Predictions of a model fitted to DFT for possibly hypothetical materials.

With ML-r2SCAN meta-GGA, we obtain for KBa3CrI2O12 in P312 an enthalpy of formation of -1.81 eV per atom. With ML-r2SCAN meta-GGA, we obtain for Ba3SrAm4Ag4S12 in I-43m an estimated energy band gap of 0.00 eV. Calculations on C_{Bi} in Bi2Al14Hf3N20 in C2 with an ML model of the study of a defect (r2SCAN, against HSE06's band edges, with one trapped carrier's self-interaction removed) (remark: further charges may be stable) yield a defect formation energy at mid-gap under the most favorable growth conditions of 3.03 eV. With ML-r2SCAN with HSE06 band edges, we obtain for F_{S} in Mg6Se5S in C2/m (remark: further charges may be stable) a transition level ε(+1/0) measured from the VBM of 2.81 eV. With ML-HSE06 hybrid DFT, we obtain for Ag2SiSe3 in P21/c an electronic contribution to the dielectric constant of 6.66. With ML-r2SCAN meta-GGA, we obtain for Sr2Ca2SiIr2Au in Pmmm a bulk modulus B of 58 GPa. Calculations on Ni3Ga2Zn6MnLa3 in P-1 with ML-r2SCAN meta-GGA yield a bulk modulus B of 83 GPa. With ML-r2SCAN+rVV10, we obtain for C20Cl22F4O6S2 in C2 a conduction-band effective mass of 8.7 m0. Calculations on a-Si0.62Al0.35Ca0.03O1.795 with ML-r2SCAN+rVV10 (remark: a learned potential made the glass) yield a dens. of 2.44 g cm⁻³. With ML-r2SCAN meta-GGA, we obtain for TlSr14Cs4Po2 in P-3m1 an electron-phonon resistivity at 300 K of 56 micro-ohm cm. Calculations on Ni on Te's site in CsNaTe4 in P212121 with ML-HSE06 hybrid DFT (remark: further charges may be stable) yield a transition level ε(+1/0) measured from the VBM of 0.17 eV. With ML-r2SCAN+rVV10, we obtain for a-Li0.27As0.18Te0.55 (remark: a learned potential made the glass) a Young's modulus of 24.3 GPa.